- non-crystalline Se0.64Si0.2Te0.11As0.05: ML-r²SCAN+rVV10 (remark: a learned potential made the glass) formation energy per atom (E_form) -0.2 eV per atom
- La2NiAs4Pd (P4/mmm), (111) surface: ML-r2SCAN specific surface energy 0.8 J/m2
- PbZrO3/NaTa0.5Nb0.5O3 on BaSnO3(001): an ML model of a dielectric-dependent hybrid + spin-orbit coupling (remark: this method failed a lab check) barrier height for holes going from PbZrO3 to NaTa0.5Nb0.5O3 0.6 eV
- iridium germanide (Ir2Ge3) (#62): ML-r2SCAN modulus of rigidity 96 GPa
- Zn (Fm-3m), dilute Pd solute: ML-r2SCAN solution energy relative to the elemental solute -1.0 eV
- bismuth palladium fluoride (Bi2PdF8) (#14): ML-HSE06 predicted bandgap energy 3.9 eV
- dilithium naphthalenedicarboxylate (C12H6Li2O4) (#14): ML-r²SCAN, quasi-harmonic to first order r2SCAN-calculated average linear thermal expansivity at T = 300 K 21 ppm/°C
- amorphous Cu38Zr36Ba26 oxide: ML-r²SCAN with HSE06's shift (remark: a learned potential made the glass; this method failed a lab check) predicted E_Tauc 4.1 eV
- amorphous Al0.8Mg0.2O1.4 on InGaAs2: ML-r²SCAN with hybrid band edges (remark: a learned potential made the glass; this method failed a lab check) barrier height for electrons going from InGaAs2 to Al0.8Mg0.2O1.4 2.9 eV
- CaPt2 (Fd-3m), (411) surface: ML-RPBE RPBE adsorption energy of HCOO -2.6 eV
- intermetallic Ca5Zn2Bi (#140): ML-r2SCAN enthalpy of formation -0.5 eV per atom
- LaInO2I2 (#99): ML-r²SCAN+rVV10 electron band mass 0.4 m0
- barium pernitride (BaN2) (#10), (010) slab: ML-r2SCAN specific surface energy 0.5 J/m2
- InPO4 in contact with single-layer WS2: ML-r²SCAN with hybrid band edges (remark: a learned potential made the glass; this method failed a lab check) barrier height for electrons going from WS2 to InPO4 0.2 eV
- hafnium molybdenum carbide (Hf2MoC3) (#164), (10-11) slab: ML-r2SCAN work function 3.5 eV
- monolayer Sb2Te3 on ZrSiTe: ML-r²SCAN+rVV10 unrelaxed W_sep 0.3 J/m2
- ScPd2Ga deposited on AlAs(001): ML-r²SCAN with HSE06 band edges (remark: this method failed a lab check) n-type Schottky barrier 0.7 eV
- Li4Zn5Ag6Ru5O20 (#1): ML-HSE06 predicted bandgap energy 1.3 eV
- erbium silver telluride (ErAgTe2) (#156): ML-HSE06 (remark: 4f levels left out) predicted bandgap energy 1.8 eV
- lithium strontium germanate (Li2SrGeO4) (#152): ML-r2SCAN electron band mass 0.5 m0
- cadmium selenide (CdSe) (#216): ML-r2SCAN electron band mass 0.10 m0
- Lu3Bi(LaO3)4 (R3): ML-r2SCAN modulus of rigidity 51 GPa
- barium hexathiohypodiphosphate (Ba2P2S6) (#14): ML-HSE06 high-frequency relative permittivity 4.3
- intermetallic Ba4V2PdPt (#12): ML-r2SCAN modulus of rigidity 8 GPa